Estimated by a model fitted to DFT

MoSe2 (0001) covered by Rb2Te (111) by surrogate r2SCAN+rVV10 -> ideal work of separation (W_sep) 0.3 J m⁻²